Formula	Symmetry	Method	Estimated band gap [eV]
monoclinic ZrTeS2	P2_1/m	ML-r²SCAN+rVV10	0.10